Machine-learning estimates

When the S_N defect in strontium indium nitride SrIn2N2 (P63/mmc) is calculated with ML-hybrid DFT (HSE06) (remark: further charges may be stable), the (1+/0) CTL above the VBM is 1.2 eV.

When the Sn (100)/BaSO4 (001) interface is calculated with ML-r2SCAN+rVV10 (remark: this method failed a lab check), the interfacial cleavage energy is 0.3 J/m².

We ran ML-DFT (r2SCAN) on the hafnium aluminum nitride Hf3Al3N (Fd-3m) and found that its Drude plasma frequency calculated with r2SCAN is 2.3 eV.

When Ca2CuTeO6 (P-1) is calculated with ML-DFT (r2SCAN), the bulk elastic modulus is 125 GPa.

We ran ML-r2SCAN+rVV10 on the Mg (0001)/Ta2O5 (110) interface (remark: this method failed a lab check) and found that its interfacial cleavage energy is 1.1 J/m².

When amorphous Ga-Zn-Ge-O (cation ratio Ga:Zn:Ge = 71:17:12) is calculated with ML-r2SCAN+rVV10 (remark: a learned potential made the glass), the ΔEf is -1.9 eV/atom.

When the lithium chromium fluoride LiCrF6 (R-3) is calculated with ML-r2SCAN+U, the shear modulus G is 19 GPa.

When the (101) surface of Sc3CuAl2 (P4/mmm) is calculated with ML-DFT (r2SCAN), the workfunction is 3.5 eV.

We ran ML-DFT (r2SCAN) on amorphous Pb-doped TiO2 (14 cation % Pb) (remark: a learned potential made the glass) and found that its static dielectric constant is 32.

We ran ML-r2SCAN+U+rVV10 on the copper bromide CuBr3 (R-3) and found that its me* is 1.2 m_e.

When Ca3HoCr4(PO4)8 (P-1) is calculated with ML-r2SCAN+U, the shear modulus G is 56 GPa.

We ran ML-DFT (r2SCAN) on Ru2Rh3 (P-3m1) and found that its estimated VBM–CBM gap is 0.0 eV.

When the neutral V_Sn defect in intermetallic Bi2In2Sn5 (P3m1) (Sn-rich conditions) is calculated with ML-r2SCAN+rVV10, the formation enthalpy is 0.3 eV.

We ran ML-DFT (r2SCAN) on a (10-2) slab of MgZn(SO4)2 (P21/c) and found that its ionization energy is 8.1 eV.

We ran ML-DFT (r2SCAN) on a (0001) slab of intermetallic CaPd6Bi2 (P-3m1) and found that its workfunction is 3.6 eV.

When Ba4CdP2Cl4 (P21) is calculated with ML-r2SCAN+rVV10, the shear modulus G is 15 GPa.

When a (100) slab of U(P2S6)2 (I41/a) (from the bulk band edges) is calculated with ML-r2SCAN+rVV10, the ionization energy is 6.3 eV.

We ran ML-r2SCAN+rVV10 on amorphous Ge-doped Ga2O3 (23 cation % Ge) (remark: a learned potential made the glass) and found that its dens. is 5.0 g/cm^3.

We ran ML-DFT (r2SCAN) on intermetallic MnFe14Ga (Cmmm) and found that its ωp is 4.6 eV.

When a crystalline HfWC2 electrode on ZrO2, interfacial oxygen 4.5 nm⁻² is calculated with ML-DFT (r2SCAN) (remark: a learned potential made the glass), the work of adhesion Wad for rigid separation is 3.7 J/m².

We ran an ML model of a dielectric-dependent hybrid + SOC on K0.5Na0.5NbO3/Sr0.5Ca0.5Sn0.25Ti0.75O3 on SrTiO3(001) (remark: this method failed a lab check) and found that its conduction band offset ΔEc (positive if lower in K0.5Na0.5NbO3) is 0.8 eV.

When the lanthanum bismuth sulfide La3BiS3 (P213) is calculated with ML-r2SCAN+rVV10, the estimated VBM–CBM gap is 1.1 eV.

When the Ag (111)/GaN (10−10) interface is calculated with ML-r2SCAN+rVV10 (remark: this method failed a lab check), the interfacial cleavage energy is 1.4 J/m².

We ran ML-r2SCAN+rVV10 with HSE06 band edges on P4/mcc TaTe4(100) on P63/mmc Zr2N2S(0001) (remark: this method failed a lab check) and found that its ΦBn is 0.5 eV.

When monolayer PtS2 supported on TaC (100) is calculated with ML-r2SCAN+rVV10, the work of adhesion W_adh for rigid separation is 1.3 J/m².

When the (100) surface of Cr3Pt12In (P4/mmm) is calculated with ML-DFT (r2SCAN), the workfunction is 5.0 eV.

When the hafnium antimonide HfSb (P213) is calculated with ML-DFT (r2SCAN), the electron-phonon resistivity at 300 K is 19 micro-ohm cm.

We ran ML-r2SCAN with HSE06 band edges on the Zr_Tm defect in thulium aluminum garnet (Pmna) (remark: further charges may be stable; 4f levels left out) and found that its (1+/0) CTL above the VBM is 5.1 eV.

When MnZn2Cd3Ge3O12 (P-3) is calculated with ML-r2SCAN+U and HSE06, the high-frequency dielectric constant is 3.6.

When the sodium bismuth oxide NaBiO2 (C2/c) is calculated with ML-DFT (r2SCAN), the high-frequency dielectric constant is 4.8.

When the (100) surface of Ti3Sr5 (C2/m) is calculated with ML-DFT (r2SCAN), the workfunction is 2.6 eV.

When the (111) surface of YTe (Fm-3m) is calculated with ML-DFT (r2SCAN), the E_surf is 0.7 J/m².